Approximate values from a learned model for real and hypothetical materials:

With ML-DFT (r2SCAN), we obtain for rhombohedral In2Zn2Mg2Sr [R-3m] a plasma frequency of 4.16 eV.
With ML-DFT (r2SCAN), we obtain for Sc3Au [Pnma] a plasma frequency of 1.36 eV.